Calculated results with some random noise added

Compound  Space group  System  Method  Result
AlN (aluminium nitride)  -  interstitial H neighboring Y replacing Al (H_i–Y_Al)  approximate HSE06 hybrid DFT  binding energy (positive if they attract) (Y_Al(0) + H_i(-1) → Y_Al–H_i(-1)) 0.37 eV
rutile germanium(IV) oxide  P4_2/mnm  Ga replacing Ge neighboring Al replacing Ge (Ga_Ge–Al_Ge)  approximate HSE06 hybrid DFT  transition level above valence band (0/-1) 0.23 eV